Ra2GaO3Cl (space group P4/nmm) by ML-HSE06 => estimated energy band gap 3.14 eV
C26H32F2MnN4O2 (space group P-1) by ML-HSE06 => estimated energy band gap 3.39 eV
Cs2U2SnTe6 (space group C2/m) by ML-DD-r2SCANH with spin-orbit coupling => estimated energy band gap 1.06 eV
BaSrGeS4 (space group P21/m, no. 11) by ML-HSE06 => estimated energy band gap 3.44 eV
SrBi2S2 (space group P213, no. 198) by ML-HSE06 => estimated energy band gap 0.88 eV
CeTh3S8 (space group I4/mmm, no. 139) by ML-G0W0 with spin-orbit coupling => estimated energy band gap 1.88 eV
Y3InS6 (space group Cmc21, no. 36) by ML-HSE06 => estimated energy band gap 2.99 eV
P2RuO5 (space group P21/c) by ML-HSE06 => estimated energy band gap 2.77 eV
Y3Hf4Ga4Si4 (space group P-62m) by ML-HSE06 => estimated energy band gap 0.00 eV
Rb4AsAt (space group C2/c, no. 15) by ML-HSE06 => estimated energy band gap 0.48 eV
U3(LaO3)2F12 (space group R-3, no. 148) by ML-HSE06 => estimated energy band gap 4.55 eV
Sr3AlN3 (space group R-3, no. 148) by ML-DD-RSH-CAM with spin-orbit coupling => estimated energy band gap 2.19 eV
GeRh3Ir (space group P-1) by ML-HSE06 => estimated energy band gap 0.00 eV
Rb2LiTaTe4 (space group Fddd, no. 70) by ML-HSE06 => estimated energy band gap 1.97 eV
MgMnSe2 (space group I-42d) by ML-HSE06 => estimated energy band gap 3.51 eV
Hf2ScSb18Rh3 (space group P1, no. 1) by ML-HSE06 => estimated energy band gap 0.00 eV